| compound | space group | system | functional | remark | result |
|---|---|---|---|---|---|
| monoclinic MgCoFe2Mo2O8 | C2/m | - | ML-r²SCAN+U | - | hole effective mass mh* 6.9 m0 |
| Ti2AlC(0001) deposited on SrTiO3(100) | - | - | ML-r²SCAN+rVV10 | this method failed a lab check | work per unit area to separate the interface into two free surfaces 3.23 J m⁻² |
| Y6C2N | C2/m | - | ML-HSE | - | predicted Eg 0.00 eV |
| AgH4F5 | I41/a | (110) surface, from the bulk band edges | ML-r²SCAN | - | VBM depth below vacuum 7.44 eV |
| orthorhombic Co9Ge2Al (011) | Immm | - | ML-r²SCAN | - | surface energy 2.04 J m⁻² |
| Cs2Al2Sn | I-42d | - | ML-HSE | - | predicted Eg 0.69 eV |
| rhombohedral Hf6Mg7Sn7 | R3 | - | ML-r²SCAN | - | modulus of rigidity 43.4 GPa |
| a-Y0.9Tm0.1O1.5 on top of 4H-SiC | - | - | ML-r²SCAN with hybrid band edges | a learned potential made the glass; this method failed a lab check; 4f levels left out | CBO (barrier for electrons) -0.16 eV |